formula  symmetry  theory  width of hyperbolic range [eV]
Hf2ScNbGe2  Immm  ML-r2SCAN meta-GGA  0.000